Sr2MnSn2O8 (C2/m, no. 12), evaluated at temperature T = 300 K by ML-r2SCAN+U -> median free path (heat carriers) 73 nm
rubidium nickel fluoride (RbNiF3) (Pm-3m, no. 221), evaluated at temperature T = 300 K by ML-r²SCAN -> median free path (heat carriers) 12.6 nm
TlTaPdO6 (Ima2, no. 46), evaluated at temperature T = 300 K by ML-r²SCAN -> median free path (heat carriers) 23.5 nm
Sr2SnO3F2 (Pnma, no. 62), evaluated at temperature T = 300 K by ML-r²SCAN -> median free path (heat carriers) 16.9 nm
CuAlP2S6 (C2, no. 5), evaluated at temperature T = 300 K by ML-r2SCAN+rVV10 -> median free path (heat carriers) 48 nm
Th2N2Se (P-3m1), at 300 K by ML-r²SCAN -> median free path (heat carriers) 58 nm
YInS3 (R-3, no. 148), evaluated at temperature T = 300 K by ML-r2SCAN+rVV10 -> median free path (heat carriers) 48 nm
Al2Bi2Te2O5 (C2/m, no. 12), evaluated at temperature T = 300 K by ML-r2SCAN+rVV10 -> median free path (heat carriers) 26.3 nm
ordered Cd0.2Zn0.8Se0.8S0.2 (Imm2, no. 44), evaluated at temperature T = 300 K by ML-r2SCAN+rVV10 -> median free path (heat carriers) 176 nm
La3AlO6 (Cmc2_1, no. 36), evaluated at temperature T = 300 K by ML-r²SCAN -> median free path (heat carriers) 40 nm
ordered In0.5Al0.5FeO3 (R-3, no. 148), evaluated at temperature T = 300 K by ML-r²SCAN -> median free path (heat carriers) 91 nm
Mg6Si4C4O7 (P-3m1, no. 164), evaluated at temperature T = 300 K by ML-r²SCAN -> median free path (heat carriers) 38 nm
Ba2YbNbO6 (P21/c), at 300 K by ML-r²SCAN -> median free path (heat carriers) 8.2 nm
Pb3HfV2O9 (C2, no. 5), evaluated at temperature T = 300 K by ML-r2SCAN+U -> median free path (heat carriers) 10.6 nm
La4Ga2O9 (P21/c), at 300 K by ML-r²SCAN -> median free path (heat carriers) 42 nm
NiCoAlO4 (P4_122, no. 91), evaluated at temperature T = 300 K by ML-r2SCAN+U -> median free path (heat carriers) 247 nm